Estimated by a model fitted to DFT

- NbAu2(10-10) [P6/mmm] covered by CrB4(100) [Pnnm]: estimated r2SCAN+rVV10 ideal work of separation 5.72 J/m²
- CaI2(0001) [P-3m1] covered by GaN(110) [F-43m]: estimated r2SCAN+rVV10 ideal work of separation 0.24 J/m²